Output of a DFT surrogate for known or invented materials (not first-principles results):

compound & method & remark & effective work function [eV] \\
\hline
Rh$_{3}$Cr on top of amorphous HfO$_{2}$ & ML-DFT (r2SCAN) & a learned potential made the glass; this method failed a lab check & 4.5 \\
crystalline Mo$_{3}$ZrN$_{4}$ on top of amorphous SiO$_{2}$ & ML-DFT (r2SCAN) & a learned potential made the glass; this method failed a lab check & 3.5 \\
crystalline NbZrN2 on amorphous HfSiO4 & ML-DFT (r2SCAN) & a learned potential made the glass; this method failed a lab check & 4.1 \\
crystalline TaAuN2 on amorphous ZrO2 & ML-DFT (r2SCAN) & a learned potential made the glass; this method failed a lab check & 4.3 \\
Ga$_{3}$Fe on top of amorphous Al$_{2}$O$_{3}$, with 7 O/nm² at the interface & ML-DFT (r2SCAN) & a learned potential made the glass; this method failed a lab check & 4.7 \\
PtW on amorphous Al2O3 & ML-DFT (r2SCAN) & a learned potential made the glass; this method failed a lab check & 4.7 \\
largely disordered AlIn on top of amorphous ZrO$_{2}$ & ML-DFT (r2SCAN) & a learned potential made the glass; this method failed a lab check & 3.7 \\
AlRh on top of amorphous HfSiO$_{4}$, with 7 O/nm² at the interface & ML-DFT (r2SCAN) & a learned potential made the glass; this method failed a lab check & 4.9 \\
Rh3Ir on amorphous Al2O3 & ML-DFT (r2SCAN) & a learned potential made the glass; this method failed a lab check & 4.8 \\
SnTi on amorphous Al2O3 with 7 O/nm² between them & ML-DFT (r2SCAN) & a learned potential made the glass; this method failed a lab check & 4.5 \\
PbTc on amorphous Al2O3 & ML-DFT (r2SCAN) & a learned potential made the glass; this method failed a lab check & 4.1 \\
Cd3W on amorphous Al2O3 & ML-DFT (r2SCAN) & a learned potential made the glass; this method failed a lab check & 3.9 \\
crystalline TaVN2 on amorphous ZrO2 & ML-DFT (r2SCAN) & a learned potential made the glass; this method failed a lab check & 3.7 \\
largely disordered Ta$_{3}$Ru on top of amorphous ZrO$_{2}$, with 2 O/nm² at the interface & ML-DFT (r2SCAN) & a learned potential made the glass; this method failed a lab check & 3.8 \\
crystalline Sb on top of amorphous HfSiO$_{4}$, with 7 O/nm² at the interface & ML-DFT (r2SCAN) & a learned potential made the glass; this method failed a lab check & 5.1 \\
crystalline NbRe on top of amorphous Al$_{2}$O$_{3}$ & ML-DFT (r2SCAN) & a learned potential made the glass; this method failed a lab check & 4.2 \\